Machine-learning estimates, not calculations

Within surrogate HSE06, Br at a site normally held by O with the O_i defect as its nearest neighbour in monoclinic HfO2 is found to have a binding energy of the +1 complex of 0.65 eV.
Within surrogate HSE06, a single P atom replacing O in the first coordination shell of Re occupying one Si site in α-quartz SiO2 (space group P3221) is found to have a binding energy (positive if they attract) (P_O(-1) + Re_Si(-1) → P_O–Re_Si(-2)) of 0.4 eV.
A complex of silicon substituting for aluminum and tungsten replacing an aluminum atom in α-Al2O3 was studied in estimated HSE06, where its binding energy (positive if they attract) (Si_Al(+1) + W_Al(-2) → Si_Al–W_Al(-1)) equals 1.57 eV.
Within ML-estimated HSE06, Bi on Si's site next to Ti on Si's site in 4H-SiC is found to have a E_B (neutral) of 0.29 eV.